Rough figures, taken from calculations and perturbed at random.

Property: maximum saddle-point energy of jumps in which the solute moves; system: In migration by the vacancy mechanism in Al2O3 (R-3c, corundum, on Al's site, paired with a vacancy of Al, charge -3); approximate hybrid DFT (HSE06) value: about 2.60 eV.
The table lists the approximate r2SCAN with hybrid band edges conduction-band offset (insulator minus the semiconductor) for the a-P2Si2O9/silicon interface (remark: a learned potential made the glass; this method failed its lab check) as about 2.77 eV.
Using approximate hybrid DFT (HSE06), we find that the ΔE_seg (In0.5Ga0.5As bulk → interface) for substitutional N on the As site at the In0.5Al0.5As/In0.5Ga0.5As(001) interface (sheet concentration of 1.44×10¹⁴ atoms/cm²) is about -0.72 eV.
Applied to Si on As's site next to a vacancy of B in cubic BAs (F-43m), approximate hybrid DFT (HSE06) gives the binding energy of the complex (energy cost of separating the pair) for neutral defects as about 1.00 eV.
Applied to the Sr-N pair (Sr_La–N_O) in hexagonal La2O3 (P-3m1, #164), approximate hybrid DFT (HSE06) gives the (-1/-2) defect level below the bottom of the conduction band as 3.5 eV.
This section concerns interstitial Cu at the Ge/Si0.25Ge0.75(001) interface (sheet concentration of 0.79×10¹⁴ atoms/cm²) (remark: another sort of site lies lower; the alloy is an ordered stand-in), whose ΔE_seg (Si0.25Ge0.75 bulk → interface) in approximate DFT (r2SCAN) is 0.04 eV.
